# Surrogate-model predictions for possibly hypothetical materials (not first-principles results)

Calculations on a neodymium monosulfide (100)/lithium bromide (100) stack with ML-r²SCAN+rVV10 with HSE06 band edges (remark: this method failed a lab check; 4f levels left out) yield an electron barrier of 1.40 eV.
With ML-hybrid DFT (HSE06), we obtain for N on O's site in In7GaO12 [C2/c] (remark: further charges may be stable) a transition level above valence band (0/-1) of 1.80 eV.
With ML-DFT (r2SCAN), we obtain for a (10-13)-oriented hexagonal Mg1 Sn1 Zn1 surface [P63mc, No. 186] a work function of 4.01 eV.
With ML-DFT (r2SCAN), we obtain for B and Si on each other's sites in Dy5Si3B [P63/mcm] (charge: 0) an energy to exchange two nearby atoms of 1.52 eV.
With ML-r²SCAN+rVV10, we obtain for NaTa3S8 [Cmcm] a predicted band gap of 0.33 eV.
With ML-r²SCAN+rVV10, we obtain for the cobalt disilicide (110)/single-layer MoSSe (S side down) junction a unrelaxed work of separation of 0.80 J/m².
With ML-DFT (r2SCAN), we obtain for the (3-2-12) surface of Sr6ScAl(BO3)6 [R-3] an ionization potential of 5.48 eV.
With ML-DFT (r2SCAN), we obtain for RhY on amorphous Al2O3 (remark: a learned potential made the glass) a unrelaxed work of separation of 2.72 J/m².
Calculations on monoclinic C12H14CdCl2F2 [P21/c, No. 14] with ML-r²SCAN+rVV10 yield a shear modulus of 5.5 GPa.
With ML-hybrid DFT (HSE06), we obtain for orthorhombic As2 Be8 Se7 Si2 Sn1 [Pmn21, No. 31] a predicted band gap of 1.39 eV.
With ML-DFT (r2SCAN), we obtain for Al2O3-SiO2-Y2O3 glass (molar ratio 37.1:48.5:14.4) (remark: a learned potential made the glass) a predicted gap with tail states of 4.49 eV.
With ML-DFT (r2SCAN), we obtain for a (10-10)-oriented hexagonal Ga4 Hf1 Nb15 Zn7 surface [P63/mmc, No. 194] a work function of 4.29 eV.
Calculations on a (01-12)-oriented rhombohedral Pr1 Te2 Tl1 surface [R-3m, No. 166] with ML-DFT (r2SCAN) yield a surface energy of 0.34 J/m².
Calculations on a B0.7Sr0.3O1.35 gate dielectric on gallium arsenide with ML-r²SCAN with hybrid band edges (remark: a learned potential made the glass; this method failed a lab check) yield an electron barrier of 2.87 eV.
Calculations on orthorhombic Ba1 Cs2 O7 Pu2 [Pban, No. 50] with ML-r²SCAN+U yield a bulk modulus of 70 GPa.
Calculations on BaPb2O2Te [P21/m] with ML-r²SCAN+rVV10 yield a mean electron effective mass of 0.53 electron masses.
With ML-r²SCAN+rVV10, we obtain for Al49As37S14 glass (remark: a learned potential made the glass) a density of 3.83 g/cm³.
With ML-r²SCAN+D3, we obtain for amorphous Ge18Ga7As38Se37 (remark: a learned potential made the glass) a predicted gap without tail states of 1.47 eV.
With ML-r²SCAN+rVV10, we obtain for Rb2SnTe4 [C2/c] a mean lattice thermal conductivity with one isotope of each element at 300 K by the Boltzmann equation in r2SCAN of 0.33 W/(m K).
With ML-r²SCAN+rVV10 with HSE06 band edges, we obtain for O_i in triclinic Ge1 I4 O12 [P-1, No. 2] (remark: further charges may be stable) a transition level above valence band (+1/0) of 1.55 eV.
Calculations on Te61As29Ge10 glass with ML-r²SCAN with HSE06's shift (remark: a learned potential made the glass; this method failed a lab check) yield a predicted Tauc gap of 0.69 eV.
Calculations on SrAu3Bi3 [P63/m] with ML-DFT (r2SCAN) yield a formation energy of -0.34 eV per atom.
With ML-DFT (r2SCAN), we obtain for a (100)-oriented monoclinic O8 Rb1 Ta3 surface [P21/c, No. 14] a surface energy of 0.41 J/m².
Calculations on ErPt3 in contact with germanium(110) with ML-r²SCAN with HSE06 band edges (remark: this method failed a lab check; 4f levels left out) yield an electron barrier of 0.63 eV.
With an ML model of a learned potential, we obtain for amorphous As67Al33 oxynitride with 7% N a density of 3.45 g/cm³.
Calculations on amorphous Sc55Hf34Al11 oxide with ML-r²SCAN+rVV10 (remark: a learned potential made the glass) yield a formation energy of -3.71 eV/atom.
With ML-r²SCAN+rVV10, we obtain for ScPd3(111) on top of Li2PdO2(011) (remark: this method failed a lab check) a work of separation of 1.52 J/m².
Calculations on monoclinic B2 Ir2 Ni3 [C2/m, No. 12] with ML-DFT (r2SCAN) yield a formation energy of -0.16 eV per atom.
With ML-hybrid DFT (HSE06), we obtain for orthorhombic Mn2 Ni5 Si2 V1 [Cmcm, No. 63] a predicted band gap of 0.00 eV.
With ML-DFT (r2SCAN), we obtain for neutral Va_Li in trigonal Al2 Li2 Pt1 [P-3m1, No. 164] (μ_Li at the Li-rich limit) a formation energy of 0.79 eV.
Calculations on NiZn in contact with diamond(110) with ML-DFT (r2SCAN) yield an interface energy of 4.13 J/m².
Calculations on BL Fe3S4 with ML-r²SCAN+rVV10 (remark: this method failed a lab check) yield a work of separation of 0.381 J/m².